# Neural-network predictions for materials that may not exist (not calculations)

amorphous Ta53Sb47 oxynitride with 18% N
functional: ML-r²SCAN
remark: a learned potential made the glass
predicted electronic gap counting tail states: 2.58 eV

tetragonal Ca$_2$AlGa$_2$ (#115)
functional: ML-r²SCAN
plasma frequency ω$_p$: 3.78 eV